Properties predicted by machine learning.

Hf2H8NI in P-1
functional: ML-r2SCAN+rVV10
electron effective mass m*: 1.4 m_0

Ti3Cu4 on an AlN (0001) substrate
functional: ML-r2SCAN
interfacial energy per unit area (γ_int): 1.8 J/m²

Nb2Be in I4/mcm, (101) surface
functional: ML-r2SCAN
work function φ: 3.8 eV

bilayer BiRuSe4
functional: ML-r2SCAN+rVV10
remark: this method failed a lab check
interlayer separation energy: 0.45 J/m²

orthorhombic perovskite LaTmO3
functional: ML-HSE06
static dielectric constant ε_0: 33

Cs2AgVS4 in Fddd
functional: ML-r2SCAN
r2SCAN high-frequency relative permittivity: 4.1

Sr2ZnTeS5 in Cmc21
functional: ML-r2SCAN
predicted bandgap energy: 0.7 eV

Sr2Ir(OH)8 in I-42d
functional: ML-r2SCAN
E_f: -1.5 eV atom⁻¹

TiIrAl in P63/mmc, (10-10) surface
functional: an ML model of the study of adsorption in HSE06+D4 (starting from r2SCAN's structures)
CO adsorption energy (HSE06+D4): -2.2 eV

amorphous SiO2/HfO2 with a mixed-oxide dipole layer (50% Ge, 50% Pr)
functional: ML-r2SCAN
remark: a learned potential made the glass; this method failed a lab check; the HfO2 is largely crystalline
V_t shift: -0.34 V

Sc2Al3ZnSn3Pt9(001) slab in Fmmm
functional: ML-r2SCAN
surface energy σ: 0.8 J/m²

Cu2InAlS4(101) slab in I-42m
functional: an ML model of the study of adsorption in HSE06+D4 (starting from r2SCAN+rVV10's structures)
ΔE_S* (HSE06+D4): 0.3 eV

Si with an a-Pr0.6Zr0.4O1.03N0.44 overlayer
functional: ML-r2SCAN with hybrid band edges
remark: a learned potential made the glass; this method failed a lab check; 4f levels left out
CBM of Pr0.6Zr0.4O1.03N0.44 relative to Si: 1.1 eV

UO_x-inserted amorphous SiO2/HfO2
functional: ML-r2SCAN
remark: a learned potential made the glass; this method failed a lab check; the HfO2 is largely crystalline
V_t shift: -0.26 V

SiZr on top of a-SiO2
functional: ML-r2SCAN
remark: a learned potential made the glass; this method failed a lab check
WF_eff: 3.8 eV

Sr3AlAs3 in Pnma
functional: ML-HSE06
predicted bandgap energy: 1.3 eV